These calculated values have been blurred a little, so none is exact

[approximate hybrid DFT (HSE06)] 4H-SiC, defect pair of H in an interstitial position and a vanadium dopant on a Si site: association energy for (vanadium_Si-H_i)′ formed from vanadium_Si^× + H_i′ (positive means attraction) = 0.97 eV
[approximate hybrid DFT (HSE06)] monoclinic HfO2 (P21/c), Li_i-Lu_Hf (remark: some electrons of Lu_Hf–Li_i(-2) may be the host's own; some electrons of Li_i(-1) may be the host's own): association energy for Fermi level at the conduction band minimum (positive means attraction) = 0.28 eV
[approximate hybrid DFT (HSE06)] α-Al2O3, Y_Al-Y_Al: association energy for (Y_Al-Y_Al)^•• formed from Y_Al^• + Y_Al^• (positive means attraction) = -0.26 eV
[approximate hybrid DFT (HSE06)] alpha-quartz SiO2 (P3221), Sn_Si-Al_Si: association energy for (Al_Si-Sn_Si)^× formed from Al_Si^× + Sn_Si^× (positive means attraction) = 0.18 eV
[approximate hybrid DFT (HSE06)] monoclinic ZrO2 (P21/c), Cl on O's site next to N on O's site (remark: Cl_O–N_O(+6) may not be converged): association energy for (Cl_O-N_O)^•••••• formed from Cl_O^• + N_O^••••• (positive means attraction) = -0.26 eV
[approximate hybrid DFT (HSE06)] wurtzite AlN, Zr_Al-Zn_Al: association energy for neutral defects (positive means attraction) = 4.78 eV